Surrogate-model predictions

crystal; functional; remark; result
MgF2 (100) on top of Ga4GeO8 (001); ML-predicted r2SCAN+rVV10; -; work of separation per unit area 1.13 J/m2
Na2Se (111) on top of RuAl2 (101); ML-predicted r2SCAN+rVV10; -; work of separation per unit area 0.54 J/m2
TaSi2 (0001) on top of LaGa2 (0001); ML-predicted r2SCAN+rVV10; -; work of separation per unit area 2.76 J/m2
Ta (110) on top of AgInS2 (101); ML-predicted r2SCAN+rVV10; this method failed a lab check: work of separation; work of separation per unit area 3.09 J/m2
Pm-3m AuZn(110) on P63/mmc LiO(10-12); ML-predicted r2SCAN+rVV10; this method failed a lab check: work of separation; work of separation per unit area 2.41 J/m2
R-3m RbLaO2(10-14) on Fd-3m C(110); ML-predicted r2SCAN+rVV10; -; work of separation per unit area 0.65 J/m2
CuGaSe2 (110) on top of ZnSiAs2 (110); ML-predicted r2SCAN+rVV10; -; work of separation per unit area 1.42 J/m2
TaB (001) on top of La10Si8O3 (10-10); ML-predicted r2SCAN+rVV10; -; work of separation per unit area 2.97 J/m2
Im-3m Na(110) on I4/mmm BaO2(001); ML-predicted r2SCAN+rVV10; this method failed a lab check: work of separation; work of separation per unit area 0.54 J/m2
Pd20Te7 (11-20) on top of ErAuSn (110); ML-predicted r2SCAN+rVV10; this method failed a lab check: work of separation; work of separation per unit area 2.5 J/m2
Rh (111) on Re-terminated rhenium diboride-structured ReB2 (0001); ML-predicted r2SCAN+rVV10; this method has passed no lab check, and failed one on pairs that react; interface separation energy 5.39 J/m2
ScSb (100) on top of ZrN (100); ML-predicted r2SCAN+rVV10; -; work of separation per unit area 1.28 J/m2
Fm-3m Al(100) on Cmce BaSiN2(010); ML-predicted r2SCAN+rVV10; this method failed a lab check: work of separation; work of separation per unit area 0.51 J/m2
Mo5Si3 (110) on top of Ti (10-10); ML-predicted r2SCAN+rVV10; -; work of separation per unit area 5 J/m2
Pm-3m HfRu(111) on R-3c Al2O3(0001); ML-predicted r2SCAN+rVV10; this method failed a lab check: work of separation; work of separation per unit area 3.45 J/m2
Immm Nb3B4(001) on F-43m LuNiSb(110); ML-predicted r2SCAN+rVV10; this method failed a lab check: work of separation; work of separation per unit area 2.95 J/m2
P-31c Ti3O(0001) on P63/mmc Ta2GaC(0001); ML-predicted r2SCAN+rVV10; -; work of separation per unit area 5.21 J/m2
Fm-3m VN(100) on P4/nmm CaHCl(001); ML-predicted r2SCAN+rVV10; this method failed a lab check: work of separation; work of separation per unit area 0.32 J/m2
Fd-3m Bi2Ru2O7(110) on Fm-3m Cu(100); ML-predicted r2SCAN+rVV10; -; work of separation per unit area 1.89 J/m2
CuAl2 (110) on top of RuAl (110); ML-predicted r2SCAN+rVV10; -; work of separation per unit area 3.82 J/m2
Ru (10-10) on top of Ni3Sn4 (100); ML-predicted r2SCAN+rVV10; -; work of separation per unit area 3.7 J/m2
PaAs (100) on top of BaPd (010); ML-predicted r2SCAN+rVV10; -; work of separation per unit area 0.81 J/m2
Pbam Y4C5(110) on Ibam Ba2ZnSb2(010); ML-predicted r2SCAN+rVV10; this method failed a lab check: work of separation; work of separation per unit area 0.87 J/m2
Zr (0001) on SiC (110) (zinc blende type); ML-predicted r2SCAN+rVV10; this method failed its lab check; interface separation energy 4 J/m2